Estimated by a model fitted to DFT

Formula & Case & Theory & Energy gain upon F_O(+1) + Co_i(+1) → F_O–Co_i(+2) [eV] \\
\hline
beta-Ga2O3 & one F atom in place of a host O atom directly beside an extra Co atom between lattice sites & ML-estimated HSE06 & -0.41 \\